ML estimates for possibly hypothetical materials (not calculations).

Ge/ZnS0.375Se0.625 heterojunction, strained to Si0.5Ge0.5 (001) | ML-HSE06 with spin–orbit coupling (remark: this method failed a lab check) | electron barrier from the first layer into the second: 0.02 eV
Ge/Si0.125Ge0.78125Sn0.09375 heterojunction, strained to Ge (110) | ML-HSE06 with spin–orbit coupling (remark: this method failed a lab check) | electron barrier from the first layer into the second: -0.07 eV
ZnS0.625Se0.125Te0.25/In0.5Al0.5P heterojunction, strained to Ge (110) | ML-HSE06 with spin–orbit coupling (remark: this method failed a lab check) | electron barrier from the first layer into the second: 0.07 eV
AlAs/Al0.6875Ga0.3125As0.5Sb0.5 heterojunction, strained to InP (001) | ML-HSE06 with spin–orbit coupling (remark: this method failed a lab check) | electron barrier from the first layer into the second: 0.44 eV
Hg0.375Cd0.625S/In0.25Al0.75As heterojunction, strained to GaSb (001) | ML-HSE06 with spin–orbit coupling (remark: this method failed a lab check) | electron barrier from the first layer into the second: 1.02 eV
Si0.125Ge0.78125Sn0.09375/Si0.875Ge0.125 heterojunction, strained to Zn0.6875Mg0.3125Se (001) | ML-HSE06 with spin–orbit coupling (remark: this method failed a lab check) | electron barrier from the first layer into the second: -0.54 eV
In0.5625Al0.4375P/GaAs0.8125P0.1875 heterojunction, strained to In0.3125Ga0.6875As (001) | ML-HSE06 with spin–orbit coupling (remark: this method failed a lab check) | electron barrier from the first layer into the second: -0.27 eV
GaAs0.8125P0.1875/GaAs heterojunction, strained to AlAs (001) | ML-HSE06 with spin–orbit coupling (remark: this method failed a lab check) | electron barrier from the first layer into the second: -0.10 eV
GaN/Mg0.0625Cd0.0625Zn0.875O heterojunction, strained to Cd0.25Zn0.75O (0001) | ML-HSE06 with spin–orbit coupling (remark: this method failed a lab check) | electron barrier from the first layer into the second: -0.32 eV
In0.375Al0.625As0.5625P0.4375/AlAs on InAs(001) | ML-HSE06 with spin–orbit coupling (remark: this method failed a lab check) | electron barrier from the first layer into the second: -0.06 eV
Zn0.4375Cd0.5625Se/MgS0.5625Se0.125Te0.3125 heterojunction, strained to GaAs (001) | ML-HSE06 with spin–orbit coupling (remark: this method failed a lab check) | electron barrier from the first layer into the second: 1.01 eV
In0.25Al0.75P/In0.4375Al0.125Ga0.4375As heterojunction, strained to Ge (110) | ML-HSE06 with spin–orbit coupling (remark: this method failed a lab check) | electron barrier from the first layer into the second: -0.18 eV